Properties predicted by machine learning (not calculations):

Calculations on Hf2Ni on Si(111), with segregated S with ML-r²SCAN yield an interface energy per unit area of -0.59 J/m2. With ML-r²SCAN, we obtain for the AlAs(001)/Pt2Si interface an interface energy per unit area of 0.61 J/m2. Calculations on the Ge(111)/Nb5Sb4 interface with ML-r²SCAN yield an interface energy per unit area of 0.83 J/m2. With ML-r²SCAN, we obtain for the InGaAs2(110)/HfSn interface an interface energy per unit area of 0.19 J/m2. With ML-r²SCAN, we obtain for the Ge(001)/Au2Bi interface an interface energy per unit area of 0.42 J/m2. Calculations on the c-BN(110)/Zr2Rh interface with ML-r²SCAN yield an interface energy per unit area of 2.42 J/m2. With ML-r²SCAN, we obtain for the ZnTe(110)/Zr2Ni interface an interface energy per unit area of 0.16 J/m2. With ML-r²SCAN, we obtain for the CdZnTe2(001)/Zr3Au interface an interface energy per unit area of 0.04 J/m2. With ML-r²SCAN, we obtain for the GaN(000-1)/ScNiGa2 interface an interface energy per unit area of 0.44 J/m2. With ML-r²SCAN, we obtain for the α-Ga2O3(0001)/RhGe interface an interface energy per unit area of 1.64 J/m2. With ML-r²SCAN, we obtain for RhTe on ZnTe(110) an interface energy per unit area of 0.56 J/m2. Calculations on the GaSb(110)/Sr interface with ML-r²SCAN yield an interface energy per unit area of -2.56 J/m2. Calculations on the Si(001)/Hf3Rh5 interface, with Zr segregation with ML-r²SCAN yield an interface energy per unit area of 0.11 J/m2. Calculations on Ni5Ga3 on AlN(0001) with ML-r²SCAN yield an interface energy per unit area of 2.14 J/m2. Calculations on ZrIr2 on AlGaN2(10-10) with ML-r²SCAN yield an interface energy per unit area of 1.26 J/m2. Calculations on the InAlAs2(110)/ErAu interface with ML-r²SCAN yield an interface energy per unit area of -0.21 J/m2. Calculations on the 4H-SiC(0001)/CoSi2 interface with ML-r²SCAN yield an interface energy per unit area of 1.74 J/m2. Calculations on the CdS(10-10)/YSe interface with ML-r²SCAN yield an interface energy per unit area of -1.37 J/m2. With ML-r²SCAN, we obtain for Zr on Ga2AsP(001) an interface energy per unit area of -1.97 J/m2. Calculations on the Si(110)/Hf2Ni interface with ML-r²SCAN yield an interface energy per unit area of -0.18 J/m2. With ML-r²SCAN, we obtain for the GaN(0001)/TaB interface an interface energy per unit area of 1.69 J/m2. Calculations on the ZnTe(110)/Dy interface with ML-r²SCAN yield an interface energy per unit area of -2.24 J/m2. With ML-r²SCAN, we obtain for the Si(110)/YZn12 interface an interface energy per unit area of 0.93 J/m2. Calculations on the GaN(000-1)/HfPd3 interface with ML-r²SCAN yield an interface energy per unit area of 1.68 J/m2.